Estimates from a network trained on simulations for known or invented materials (not calculations):

At the ML-DFT (r2SCAN) level, amorphous Al$_{0.79}$Si$_{0.21}$O$_{x}$N$_{y}$ (N/(N+O) = 0.42) (remark: a learned potential made the glass) shows a static dielectric constant of 9.0. According to ML-DFT (r2SCAN), Zr$_{3}$S$_{4}$ (space group Cmmm) has a G of 53 GPa. According to ML-DFT (r2SCAN), amorphous La45Si38Ti10Sc7 oxide (remark: a learned potential made the glass) has a formation energy E$_{f}$ of -3.41 eV atom⁻¹. At the ML-DFT (r2SCAN) level, ZnIn$_{2}$P$_{2}$Te (space group P$\bar{3}$m1) (temperature: 300) shows an isotopically pure average lattice thermal conductivity at 300 K (r2SCAN, BTE) of 7.1 W/m·K. According to ML-hybrid DFT (HSE06), Nb2Se6Tc (space group C2/m, #12) has a predicted E$_{gap}$ of 0.00 eV. According to ML-DFT (r2SCAN), Au$_{2}$PdP (space group F$\bar{4}$3m) has an unscreened plasma frequency ω$_{p}$ from the r²SCAN functional of 4.85 eV. At the ML-DFT (r2SCAN) level, the (101) surface of TiSi2 (space group Pnma) shows an electron work function of 4.51 eV. According to ML-r2SCAN+rVV10, tetragonal AlInP$_{2}$(100) [zincblende (110)]/cubic antiperovskite K$_{3}$OI(100) (remark: this method failed a lab check) has an ideal work of separation (W$_{sep}$) of 1.15 J m⁻². At the ML-DFT (r2SCAN) level, Sr$_{2}$LaAlS$_{5}$ (space group Cmc2$_{1}$) shows a hole effective mass m$_{p}$* of 1.63 mₑ. At the ML-hybrid DFT (HSE06) level, WMg$_{2}$Si (space group Fm$\bar{3}$m) shows a predicted E$_{gap}$ of 0.00 eV. At the ML-DFT-PBEsol level, OFe4Ga3 (space group I-42m) shows an electron-phonon resistivity at 300 K of 73 μΩ·cm. According to ML-r2SCAN, quasi-harmonic to first order, BaRa7Sc16O32 (space group P21/m) has an average linear CTE at 300 K (r2SCAN) of 9.0 ×10⁻⁶ K⁻¹. At the ML-DFT (r2SCAN) level, CoO$_{2}$ (space group P6$_{1}$22) shows an E$_{form}$ of -0.90 eV atom⁻¹. According to ML-hybrid DFT (HSE06), Na$_{3}$BN$_{2}$ (space group P4$_{2}$/mnm) has an ε$_{∞}$ of 3.00. At the ML-r2SCAN+rVV10 level, Cs(NH$_{3}$)$_{2}$Te (space group C2/c) shows a predicted E$_{gap}$ of 0.00 eV. At the ML-r2SCAN and r2SCAN+rVV10 level, ordered Ba$_{3}$As$_{1.5}$P$_{0.5}$ (space group P$\bar{1}$) shows an ε$_{s}$ of 15.9. At the ML-DFT (r2SCAN) level, Li$_{3}$Zr$_{2}$Sn$_{2}$RhO$_{12}$(13$\bar{3}$) surface (space group Cc) shows an ionisation energy of 5.92 eV. At the ML-DFT (r2SCAN) level, perovskite CaSnO$_{3}$ shows a predicted E$_{gap}$ of 3.19 eV. According to an ML model of a learned potential, amorphous Ge41As17Te35Se7 has a ρ$_{mass}$ of 5.13 g cm⁻³. At the ML-r2SCAN+rVV10 level, monolayer h-BN on TiN(100) shows an unrelaxed work of adhesion of 0.41 J m⁻². According to ML-DFT (r2SCAN), orthorhombic Ru$_{2}$Si$_{3}$(111) surface has an E$_{surf}$ of 2.05 J m⁻². At the ML-r2SCAN with HSE06 band edges level, IrSn$_{2}$ in contact with AlP(110) (remark: this method failed a lab check) shows an n-type barrier height of 0.89 eV. At the ML model of the study of a defect (r2SCAN+rVV10, against HSE06's band edges) level, the $\mathrm{Li_{Mg}}$ defect in CuMg$_{2}$AlTe$_{4}$ (space group Pc) (remark: further charges may be stable) shows a mid-gap defect formation energy in the most favourable chemical-potential limit of -0.17 eV. According to ML-DFT (r2SCAN), pyrochlore Nd$_{2}$Sn$_{2}$O$_{7}$(210) surface (from the bulk band edges) (remark: 4f levels left out) has an ionisation energy of 6.06 eV.